Machine-learning estimates, not calculations

{"compound": "Sr(10-11)/MoC(10-10)", "method": "estimated r²SCAN+rVV10", "W_sep [J/m2]": 2.59}
{"compound": "LaRh2(100)/NbP(103)", "method": "estimated r²SCAN+rVV10", "W_sep [J/m2]": 3.25}
{"compound": "Im-3m W(100) on I41md NbP(101)", "method": "estimated r²SCAN+rVV10", "W_sep [J/m2]": 5.13}
{"compound": "MgCu2(111)/LaMg(111)", "method": "estimated r²SCAN+rVV10", "W_sep [J/m2]": 2.49}
{"compound": "HgIn(11-20)/Ni(111)", "method": "estimated r²SCAN+rVV10", "W_sep [J/m2]": 2.45}
{"compound": "PdCoO2(01-12)/GaAs(110)", "method": "estimated r²SCAN+rVV10", "remark": "this method failed a lab check: work of separation", "W_sep [J/m2]": 0.9}
{"compound": "Fm-3m Ni(111) on I4/mmm La2BiO2(103)", "method": "estimated r²SCAN+rVV10", "W_sep [J/m2]": 1.79}
{"compound": "Ta3B2(100)/hexagonal CdS(10-10)", "method": "estimated r²SCAN+rVV10", "remark": "this method failed a lab check: work of separation", "W_sep [J/m2]": 2.12}
{"compound": "Im-3m Nb(100) on Pca21 ZrO2(100)", "method": "estimated r²SCAN+rVV10", "remark": "this method failed a lab check: work of separation", "W_sep [J/m2]": 2.37}
{"compound": "CaTi2O4(001)/KCuO2(010)", "method": "estimated r²SCAN+rVV10", "remark": "this method failed a lab check: work of separation", "W_sep [J/m2]": 2.19}
{"compound": "CuPd(110) on TiSi2(111) (C54 structure)", "method": "estimated r²SCAN+rVV10", "remark": "this method has passed no lab check, and failed one on pairs that react", "W_sep [J/m2]": 3.35}
{"compound": "Bi2O2Te(103)/LaLuO3(100)", "method": "estimated r²SCAN+rVV10", "W_sep [J/m2]": 1.09}